# Learned estimates of DFT results for materials that may not exist (not simulated directly)

Within ML-r2SCAN, the Ce3PdIn11 (112) surface (P4/mmm) is found to have a work function of 3.78 eV. Within ML-r2SCAN+rVV10, the CuI3 (221) surface (Pm-3m) is found to have a work function of 5.61 eV. the Mg3GaC (221) surface (Pm-3m) was studied in ML-PBEsol, where its work function equals 3.63 eV. Within ML-r2SCAN, the (112) surface of ScBeSi (I41md) is found to have a work function of 4.21 eV.